# Approximate values from a learned model for materials that may not exist

Compound	Space group	Theory	Remark	Result
monoclinic BeB10CAs2	Cm	ML-r2SCAN+rVV10	-	effective mass (holes) 0.60 m0
GaAsSb (93.75% Sb)/In0.1875Al0.8125As0.8125Sb0.1875 heterostructure, strained to InP (001)	-	ML-HSE06 + spin-orbit coupling	this method failed a lab check	conduction band offset E_c(In0.1875Al0.8125As0.8125Sb0.1875) − E_c(GaAs0.0625Sb0.9375) -0.01 eV
rhombohedral Ba2TeSe(10-14)	R-3m	ML-r2SCAN+rVV10	-	ionization energy 4.43 eV
Na(110) deposited on Mg4Nb2O9(0001)	-	ML-r2SCAN+rVV10 with HSE06 band edges	this method failed a lab check	Schottky barrier height for electrons 0.57 eV
monoclinic YCI(10-1)	P21/c	ML-r²SCAN	-	vacuum work function 3.83 eV
Te3Sn	Pmmn	ML-r²SCAN	-	bulk modulus 33.2 GPa
O in Cu at 700 K	-	ML-r²SCAN	-	Gibbs energy of GB segregation -0.82 eV
tetragonal SrAu2O4	I41/amd	ML-r²SCAN	-	effective mass (holes) 2.72 m0